README: all listed values are machine-learned estimates of what the stated method would give and should not be cited as calculations or measurements. Some random noise has been added.

ML-predicted r2SCAN predicts the interfacial segregation energy for Na (bcc) on Ge(110) with O at an interstitial site at the interface (remark: an idealized interface) to be -2.06 eV.
Modelling a pair of adjacent defects in SiGe (F-43m) comprising Li substituting for Si and substitutional Au on the Ge site with ML-predicted HSE06, one finds that the pair dissociation energy (energy needed to split the neutral pair into isolated neutral defects) is 1.1 eV.
We consider the H_i defect sitting between the GdSi2 film and the Si(110) surface (remark: an idealized interface), for which the ML-predicted r2SCAN segregation energy (final minus initial energy as the dopant leaves the semiconductor interior for the best interface site) is about -1.15 eV.
This section concerns N occupying one Si site at the buried interface of LuSi-covered SiGe(001) (remark: an idealized interface), whose segregation energy (dopant energy at the best interface site minus that inside the semiconductor) in ML-predicted r2SCAN is -1.8 eV.
The entry for the vacancy-centred S2N2V cluster in silicon records the ML-predicted HSE06 total binding energy (energy released on assembling the neutral cluster from isolated neutral defects) as 10.8 eV.
For MoSi2(110) (molybdenum disilicide structure) covered first with 3.2 atoms of B per square nanometre and then with Bi(0001) (remark: this method has passed no lab check, and failed one on pairs that react), the work of separation expected from ML-predicted r2SCAN+rVV10 is 1.1 J/m2.
For the 1NN complex of the Au-on-Si substitution with the Cl interstitial in Si (Fd-3m), the neutral complex binding energy at the ML-predicted HSE06 level of theory is 1.2 eV.
The ML-predicted HSE06 number for the pair stabilization energy (energy saved by combining two neutral defects into a neutral complex) of the H-on-N substitution as a nearest neighbour of Si substituting for N in wurtzite GaN is about 1.6 eV.
This section concerns substitutional Zn as a nearest neighbour of As on a host lattice site in Ge, whose pair binding energy (energy of the isolated neutral defects minus that of the neutral pair) in ML-predicted HSE06 is 1.4 eV.
